Neural-network predictions for possibly hypothetical materials (not first-principles results).

Cmcm LaRh(010) on I-42m Zr3GeO8(101) / ML-r2SCAN+rVV10 with HSE06 band edges (remark: this method failed a lab check) / electron Schottky barrier: 1.44 eV
BaZnO₂ (space group No. 63), Ce incorporated on the Zn sublattice, in the growth that favours it most / ML-r2SCAN with HSE06 band edges (remark: further charges may be stable) / formation energy with the Fermi level at midgap: 1.06 eV
LiAuF4 (space group C2/c), Cl on F's site / ML-r2SCAN with HSE06 band edges (remark: further charges may be stable) / (0/+) charge transition level above the VBM: 0.92 eV
C₉H₁₆O₅Si₂ (space group No. 4) / ML-r2SCAN+rVV10 / electron effective mass m*: 4.9 m_0
YbNi₄In (space group No. 216), (311) slab / ML-r2SCAN / surface energy σ: 1.70 J m-2
MoIr/amorphous HfO₂ stack / ML-r2SCAN (remark: a learned potential made the glass; this method failed a lab check) / EWF: 4.21 eV
Y₁₇Th₂₀N₄₀ (space group No. 166) / ML-r2SCAN / shear modulus G: 87 GPa
P6/mmm BaAg5(10-10) on I-42d CuInSe2(110) / ML-r2SCAN+rVV10 (remark: this method failed a lab check) / work of separation per unit area: 1.21 J m-2